Estimates from a network trained on simulations for real and hypothetical materials (not calculations)

1. V9Mo2Ir27Rh6 (space group C2/m): ML-PBEsol ρ(300 K) 28.2 μΩ-cm
2. Pt4NiSi3 (space group Pmn21, no. 31): ML-r2SCAN ρ(300 K) 36.1 μΩ-cm
3. TiSi (space group Pnma): ML-PBEsol with spin–orbit coupling ρ(300 K) 21.5 μΩ-cm
4. Hf6MoZn5 (space group Cmmm, no. 65): ML-r2SCAN ρ(300 K) 63 μΩ-cm
5. NaSrCu2Bi2 (space group P-3m1, no. 164): ML-r2SCAN ρ(300 K) 27.9 μΩ-cm
6. Sc10Sn4S3 (space group I4/mmm, no. 139): ML-PBEsol ρ(300 K) 73 μΩ-cm
7. Sr2Sn2BiPb (space group R-3m, no. 166): ML-r2SCAN ρ(300 K) 84 μΩ-cm
8. Sc5C4N6 (space group Pnma): ML-r2SCAN ρ(300 K) 67 μΩ-cm